formula & space group & method & hole mass [m_e] \\
\hline
Mg$_3$GeTe$_2$F$_6$ & C2 & ML-r²SCAN & 0.87 \\